Estimates from a network trained on simulations for known or invented materials.

Crystal & Functional & Remark & Density [g/cm³] \\
\hline
amorphous Te/B-doped ZrO$_2$ (14 cation % Te and 9 cation % B) & ML-r2SCAN+rVV10 & a learned potential made the glass & 5.26 \\